Surrogate-model predictions for real and hypothetical materials

[ML-r²SCAN+rVV10] ZrO2(110) (P2_1/c) covered by Cu3NbS4(110) (P-43m): interface dipole = 0.74 eV
[ML-r²SCAN+rVV10] TeO2(101) (P4_12_12) covered by PdSe2(001) (Pbca): interface dipole = -0.03 eV
[ML-r²SCAN+rVV10] Y2GeO5(10-1) (C2/c) covered by Pd3Te2(010) (Cmcm): interface dipole = 0.03 eV
[ML-r²SCAN+rVV10] Immm RbO(011) on P4/nmm BaHCl(001): interface dipole = -0.63 eV
[ML-r²SCAN+rVV10] PtS2(0001) (P-3m1) covered by RbSmO2(10-14) (R-3m): interface dipole = -1.33 eV
[ML-r²SCAN+rVV10] Bi2Al4O9(010) (Pbam) covered by Pt3Ge(101) (I4/mcm): interface dipole = 1.32 eV
[ML-r²SCAN+rVV10] Rb2Te(111) (Fm-3m) covered by Ba2ZrS4(001) (I4/mmm): interface dipole = 0.98 eV
[ML-r²SCAN+rVV10] CaZnF4(101) (I4_1/a) covered by Si(110) (Fd-3m): interface dipole = 1.04 eV